# Surrogate-model predictions for materials that may not exist

We ran ML-r²SCAN on HgCd2ZnSb4 (space group No. 4) and found that its ΔHf is -0.05 eV atom⁻¹.

When the C2/c Y2SiO5(10-1)/I-42d CuInSe2(110) interface is calculated with ML-r2SCAN+rVV10 with HSE06 band edges, the VBO (film − the substrate) is -3.12 eV.

We ran ML-r²SCAN on Sc3Fe2Cu4Si3 (space group No. 156) and found that its B0 is 121 GPa.

We ran ML-r2SCAN+rVV10 on Al0.8B0.2O0.6N0.6 glass (remark: a learned potential made the glass) and found that its formation energy is -2.12 eV atom⁻¹.

When Ge32As12S56 glass is calculated with ML-r2SCAN+D3 (remark: a learned potential made the glass), the formation energy is -0.20 eV atom⁻¹.

When (B2O3)0.351(SiO2)0.595(SrO)0.054 glass is calculated with ML-r2SCAN with HSE06's shift (remark: a learned potential made the glass; this method failed a lab check), the estimated optical band gap (Tauc) is 7.77 eV.

We ran ML-r²SCAN on Si5O(AsO4)6 (space group No. 148) and found that its shear modulus μ is 55 GPa.

We ran ML-r2SCAN+D3 on amorphous Sb24Te15Se61 (remark: a learned potential made the glass) and found that its formation energy is -0.06 eV atom⁻¹.

When GeO1.66N0.226 glass is calculated with ML-r²SCAN (remark: a learned potential made the glass), the formation energy is -1.89 eV atom⁻¹.

We ran ML-r2SCAN+rVV10 on a P21/c LaVO4(010)/Fm-3m PbTe(110) junction (remark: this method failed a lab check) and found that its W_sep is 0.43 J m⁻².

We ran ML-r²SCAN on Nb4SnC2Bi (space group No. 187) and found that its ΔHf is -0.40 eV atom⁻¹.

We ran ML-r2SCAN+rVV10 on a R-3m CsICl2(11-20)/R-3m KErS2(0001) junction (remark: this method failed a lab check) and found that its W_sep is 0.43 J m⁻².

When the (001) surface of NaLi8NSe3 (space group P21) is calculated with ML-r²SCAN, the γ_surf is 0.44 J m⁻².

We ran ML-r²SCAN on C10H18CdO9 (space group C2/c) and found that its electron band mass is 3.6 m₀.

When CoVO(AsO4) (space group No. 62) is calculated with ML-r2SCAN+U, the shear modulus μ is 55 GPa.

When substitutional chromium on the scandium site (Cr_Sc) in Ba3ScBi3 (space group No. 64) is calculated with an ML model of the study of a defect (r2SCAN+rVV10, against HSE06's band edges) (remark: further charges may be stable), the E_form (mid-gap Fermi level, growth conditions favoring the defect) is 1.01 eV.

We ran ML-r²SCAN on CaZn2Sn7F24 (space group No. 187) and found that its electron band mass is 1.33 m₀.

When β-Al1.5In0.5O3/β-Al0.25In0.25Ga1.5O3 on β-Al0.5In0.25Ga1.25O3(010) is calculated with an ML model of a dielectric-dependent hybrid + SOC (remark: this method failed a lab check), the CBO (second layer − the first layer) is -0.82 eV.

We ran ML-r²SCAN on the (11-20) Cs2CuRe12O36 surface (space group No. 156) and found that its γ_surf is 0.71 J m⁻².

We ran ML-r²SCAN on Ta3Nb20Sn8Mo (space group No. 1) (remark: without LO-TO splitting) and found that its ω_max(Γ) is 258 cm⁻¹.

When Si4GeS6 (space group No. 146) is calculated with ML-r2SCAN+rVV10, the hole effective mass is 1.87 m₀.

We ran ML-r²SCAN on SrBiAsO5 (space group No. 2) (absolute temperature 300 K) and found that its κ_lat without phonon-isotope scattering is 2.54 W/m-K.

When CdCrO(PO4) (space group No. 15) is calculated with ML-HSE06, the high-frequency dielectric constant is 3.66.

When K4BeP2 (space group No. 166) is calculated with ML-HSE06, the high-frequency dielectric constant is 3.96.